Estimated by a model fitted to DFT

According to ML-predicted HSE06, Y on Hf's site next to interstitial Li in ferroelectric orthorhombic HfO2 has a binding energy (positive if they attract) (Y_Hf(0) + Li_i(+1) → Y_Hf–Li_i(+1)) of 0.14 eV.